These calculated values have been blurred a little, so none is exact

Calculations on Al on Hf's site next to N on O's site in monoclinic HfO2 [P21/c] with approximate HSE06 (remark: Al_Hf–N_O(+4) has rearranged away from the named sites; the host may rearrange around Al_Hf(+1); the host may rearrange around N_O(+6); N_O(+6) may not be converged) yield a binding energy (positive if they attract) (Fermi level at the host's own trapped hole's level) of 2.51 eV.